# Values estimated by a neural network for materials that may not exist (not calculations)

* Y₉Ge₂Pb₂I₃O₁₈ [P1̄]: ML-r²SCAN predicted energy band gap 2.97 eV
* BeEu₂O₄ [Pnma]: ML-r²SCAN+rVV10 predicted energy band gap 0.21 eV
* Ba₈Ir₂Ag₃ [C2/m]: ML-r²SCAN predicted energy band gap 0.00 eV
* CsPO₃ [P2₁/c]: ML-r²SCAN predicted energy band gap 5.82 eV